Estimated by a model fitted to DFT

w-AlN, Ca in place of one Al atom beside As replacing a N atom / ML-HSE06 / binding energy with pair and constituents neutral: 1.04 eV
β-Ga2O3, single Mo atom replacing Ga and interstitial N on neighbouring sites / estimated HSE06 (remark: shallow levels aren't counted) / ε(+1/0) above the valence band maximum: 2.65 eV
Y2O3, S_O + V_O complex in charge state 0, bixbyite / ML-predicted HSE06 / energy barrier for diffusion (excluding formation): 2.88 eV
baddeleyite-type HfO2, nearest-neighbour pair of the V_O defect and the Cu_i defect / ML-HSE06 (remark: shallow levels aren't counted) / thermodynamic charge transition level (+3/+1) from the valence band: 3.16 eV
diamond, B_C-Bi_C complex / ML-HSE06 (remark: shallow levels aren't counted) / position of the 0/-1 level above the VBM: 4.75 eV
hexagonal La2O3, Ti_La substitutional defect next to the P-on-La substitution / surrogate HSE06 (remark: shallow levels aren't counted) / transition level above valence band (+3/+1): 3.69 eV
HfZrO4 (Pc), copper migration by the interstitial mechanism, ordered ferroelectric, charge -1 / ML-r2SCAN / kinetic barrier to long-range diffusion: 1.16 eV
4H-SiC, nearest-neighbour pair of Ni occupying one Si site and C substituting for Si / ML-HSE06 (remark: shallow levels aren't counted) / transition level above valence band (-1/-2): 2.36 eV
α-Al2O3, Si on O's site next to interstitial Cl / surrogate HSE06 / binding energy (positive if they attract) (between neutral defects): 2.07 eV
cubic CdTe, V_Te defect as a nearest neighbour of an interstitial Cu atom / ML-HSE06 / binding energy (positive if they attract) (Fermi level at the valence band's top): -0.46 eV
anatase (TiO2), nearest-neighbor pair of interstitial Mn and substitutional F on the O sublattice / ML-HSE06 / charge-neutral pair binding energy: 0.02 eV
bixbyite In2O3, Be on In's site next to F on O's site / surrogate HSE06 / fixed-charge binding energy (q = +1): 0.5 eV